- Si0.7La0.21Sr0.09O1.018N0.525 glass: an ML model of a learned potential mass density ρm 3.77 g/cc
- monoclinic Ni5CdO6 (C2/m), F on the O site: ML-HSE06 (remark: further charges may be stable) (1+/0) level relative to the valence band maximum 3.28 eV